Estimates, from a fitted model

For each compound: ML-estimated characteristic Debye temperature [K]; ML-estimated volume per atom [Å³]; ML-estimated melting temperature [kelvin]; ML-estimated thermal conductivity [W/(m K)]; ML-estimated heat of formation [eV/atom]
NiTa3: 295 16.24 2194 10.5 -0.13
Ca1 Ru2 Sb2: 269 20.6 1626 19.1 -0.51
In2 O1: 215 19.71 855 14.2 -0.89
C2 Si2 Y1: 611 13.03 2265 30.0 -0.48
In1 Pd2 Sc1: 269 17.22 1744 25.0 -0.87
Na2Cd3HfP4: 270 22.0 1286 2.01 -0.57
Au3 Re7 (I4̄3m): 328 15.47 2214 29.8 0.12
HfSbRh: 297 20.0 2031 9.6 -1.03
Co1 Ho1 Sb2: 267 21.6 1602 14.9 -0.66
CoP2S6 (Fdd2): 230 21.6 816 3.91 -0.38
Pb2 Ru1: 165 21.8 992 9.5 0.10
SrGa₀.₈Tl₀.₂Ge: 247 25.4 1187 7.1 -0.53
Cu1 N1 Na1 O4: 331 12.05 669 2.15 -0.87
Nb0.24Mo0.76C2: 840 9.45 2548 45.9 -0.16
As1 Ba1 F1 Fe1: 288 20.3 1475 2.85 -1.95
Gd₀.₀₂ZnCr₄Lu₀.₉₈ (F4̄3m): 357 15.08 1547 6.3 -0.02
Nd₀.₇₅Ho₀.₂₅: 161 32.9 1292 9.7 -0.06
Ca1 Os2: 264 17.91 2178 14.4 -0.03
Ce₄Co₁.₅Rh₀.₅In₀.₉₈₆Ge₄: 255 22.0 1523 1.43 -0.78
Nb₁.₈₄W₀.₁₆Al₂₀.₂ (Fd3̄m): 442 16.77 1220 19.1 -0.18
C1 Ca1 Ni2 Si2: 463 13.82 1572 27.9 -0.45
Co3 Gd1 Ir1: 285 14.96 1691 12.7 -0.30
B2 Fe5 Pt5: 303 12.53 1481 13.8 -0.26
NiS₁.₅Se₀.₅: 375 16.05 1120 4.15 -0.41